crystal & symmetry & case & functional & remark & result \\
\hline
HfSn on In$_2$AsP(001) & - & - & ML-r²SCAN with HSE06 band edges & this method failed a lab check & electron barrier -0.12 eV \\
Y$_2$Ag$_2$SeS$_3$ & Cm & - & ML-r2SCAN & - & electronic permittivity 7.06 \\
1L BiOI/CuZn(110) interface & - & - & ML-r²SCAN+rVV10 with HSE06 band edges & this method failed a lab check & electron barrier -0.32 eV \\
β-AlGaO3/β-Al1.5Ga0.5O3 on β-AlIn0.5Ga0.5O3(010) & - & - & an ML model of a dielectric-dependent hybrid + spin-orbit coupling & this method failed a lab check & electron barrier from the first layer into the second 0.38 eV \\
C5H5N5 & P21/c & B on C's site, in the growth that favours it most & ML-r²SCAN with HSE06 band edges & further charges may be stable & formation energy with Fermi level in mid gap 1.80 eV \\
Mg3AsP & R-3 & - & ML-HSE06+D3 & - & energy of formation -0.74 eV per atom \\
AlThS$_3$ & R-3 & - & ML-HSE06 & - & predicted band gap 0.84 eV \\
Sc$_5$IrGa$_4$ & P4/mmm & - & ML-r2SCAN & - & bulk modulus 96 GPa \\